Machine-learning estimates, not calculations

{"formula": "P21/m HfSe3(001) on R-3m B6O(0001)", "xc": "ML-estimated r²SCAN+rVV10", "work of separation [J/m²]": 1.16}
{"formula": "P63/mmc Tc(0001) on P63/mmc Hf3Al3C5(0001)", "xc": "ML-estimated r²SCAN+rVV10", "work of separation [J/m²]": 3.69}
{"formula": "P-4m2 InGaP2(100) [zincblende (110)] on Pnma BaCu2Se2(100)", "xc": "ML-estimated r²SCAN+rVV10", "work of separation [J/m²]": 1.03}
{"formula": "Pd (110) grown on YSF (101̄0)", "xc": "ML-estimated r²SCAN+rVV10", "remark": "this method failed a lab check: work of separation", "work of separation [J/m²]": 1.56}
{"formula": "Ag (110) grown on AuBr (001)", "xc": "ML-estimated r²SCAN+rVV10", "remark": "this method failed a lab check: work of separation", "work of separation [J/m²]": 0.59}
{"formula": "CuS (0001) grown on Pt₂Si₃ (0001)", "xc": "ML-estimated r²SCAN+rVV10", "work of separation [J/m²]": 2.55}
{"formula": "body-centered cubic W (111) grown on HfB₂ (101̄1)", "xc": "ML-estimated r²SCAN+rVV10", "work of separation [J/m²]": 4.1}
{"formula": "Fm-3m NiO(100) on P4/nmm PbClF(001)", "xc": "ML-estimated r²SCAN+rVV10", "work of separation [J/m²]": 0.53}
{"formula": "P63/mmc Cr2AlC(0001) on Pm-3m YAg(111)", "xc": "ML-estimated r²SCAN+rVV10", "work of separation [J/m²]": 3.04}
{"formula": "cubic SrZrO₃ (110) grown on CdSnAs₂ (110)", "xc": "ML-estimated r²SCAN+rVV10", "work of separation [J/m²]": 1.22}
{"formula": "Nb₃Ge (100) grown on BaGeF₆ (101̄0)", "xc": "ML-estimated r²SCAN+rVV10", "remark": "this method failed a lab check: work of separation", "work of separation [J/m²]": 1}
{"formula": "Fm-3m Th(111) on P-421m AgYTe2(100)", "xc": "ML-estimated r²SCAN+rVV10", "remark": "this method failed a lab check: work of separation", "work of separation [J/m²]": 1.54}
{"formula": "TmTl (110) grown on In (101)", "xc": "ML-estimated r²SCAN+rVV10", "work of separation [J/m²]": 1.55}
{"formula": "Mo₂C (111) grown on Fe (110)", "xc": "ML-estimated r²SCAN+rVV10", "work of separation [J/m²]": 4}
{"formula": "Fm-3m Pt(110) on Pm-3n W(110)", "xc": "ML-estimated r²SCAN+rVV10", "work of separation [J/m²]": 6.01}
{"formula": "tetragonal YSi₂ (101) grown on Tc (0001)", "xc": "ML-estimated r²SCAN+rVV10", "work of separation [J/m²]": 3.8}
{"formula": "LaMg₂ (111) grown on Hf₂Si (101)", "xc": "ML-estimated r²SCAN+rVV10", "work of separation [J/m²]": 2.29}
{"formula": "Pb (111) bonded to Ta₂Si (112) (CuAl2 type)", "xc": "ML-estimated r²SCAN+rVV10", "remark": "this method has passed no lab check, and failed one on pairs that react", "work of separation [J/m²]": 2}
{"formula": "hexagonal C (0001) grown on V₂C (111)", "xc": "ML-estimated r²SCAN+rVV10", "work of separation [J/m²]": 1.46}
{"formula": "RbPrSe₂ (0001) grown on Dy₂O₂Te (101)", "xc": "ML-estimated r²SCAN+rVV10", "work of separation [J/m²]": 0.4}
{"formula": "P-6m2 LiPd(10-11) on Pm-3m ScRh3(111)", "xc": "ML-estimated r²SCAN+rVV10", "work of separation [J/m²]": 3}
{"formula": "NdPdBi (110) grown on SiC₂N₄ (100)", "xc": "ML-estimated r²SCAN+rVV10", "work of separation [J/m²]": 1.18}
{"formula": "Mg (0001) grown on ZnTe (111)B", "xc": "ML-estimated r²SCAN+rVV10", "remark": "this method failed a lab check: work of separation", "work of separation [J/m²]": 0.62}
{"formula": "Ag₃PS₄ (010) grown on RbTbSe₂ (0001)", "xc": "ML-estimated r²SCAN+rVV10", "work of separation [J/m²]": 0.33}